Surrogate-model predictions

estimated HSE06 gives F on O's site next to interstitial Cu in monoclinic HfO2 a complex binding energy for total charge +3 of -0.42 eV. ML-HSE06 gives boron replacing gallium neighboring a vanadium interstitial in wurtzite GaN (No. 186) a pairing energy for B_{Ga}^{0} + vanadium_{i}^{+1} → (B_{Ga}-vanadium_{i})^{+1} (energy cost of separating the pair) of 1.41 eV. ML-estimated HSE06 gives Ge on Ga's site next to interstitial Be in β-Ga2O3 (C2/m) an energy released by the reaction Ge_Ga(+1) + Be_i(+2) → Ge_Ga–Be_i(+3) of -0.7 eV. ML-HSE06 predicts that interstitial Li beside F substituting for O in α-quartz SiO2 has a binding energy when E_F lies at mid-gap of -0.82 eV. estimated HSE06 predicts that a nearest-neighbor pair of a N_i interstitial and an extra, interstitial H atom in alpha-Al2O3 (R-3c) has a Fermi-level-dependent binding energy at the valence band's top of -0.66 eV. ML-predicted HSE06 predicts that Ge replacing an Al atom next to Sn substituting for Al in wurtzite AlN has an energy gain upon Ge_Al(-1) + Sn_Al(-1) → Ge_Al–Sn_Al(-2) of 0.37 eV. estimated HSE06 gives C at an interstitial site directly beside the Cr interstitial in c-Si a binding energy evaluated at the valence band's top of 0.99 eV.